ML-HSE gives NbTaTe2Br7Cl7O2 (Pnma) an estimated band gap Eg of 3.14 eV.
ML-r²SCAN+rVV10 gives amorphous Al0.66Si0.18B0.16Ox (remark: a learned potential made the glass) a mass density ρm of 2.80 g/cc.
ML-r²SCAN+rVV10 gives ZrONH (Pnma) an isotopically pure average lattice thermal conductivity at 300 K (r2SCAN, BTE) of 11.7 W/(m K).
ML-r²SCAN gives Cu with Se in solid solution (700 K) a ΔG_seg at grain boundaries of -0.80 eV.
an ML model of a dielectric-dependent hybrid + SOC predicts that the β-Al1.5In0.5O3/β-Al0.75Ga1.25O3 heterojunction (substrate: β-Al2Se3(010)) (remark: this method failed a lab check) has a valence band offset (β-Al1.5In0.5O3 relative to β-Al0.75Ga1.25O3) of -0.24 eV.
ML-r²SCAN gives Ti24BeZn11O60(132) (Imm2) a VBM depth below vacuum of 7.13 eV.
ML-r²SCAN gives Pd3Hf on amorphous HfO2 (remark: a learned potential made the glass; this method failed a lab check) an effective work function of 4.18 eV.
ML-HSE predicts that Nb4Ra5O15 (P-3m1) has an estimated band gap Eg of 4.17 eV.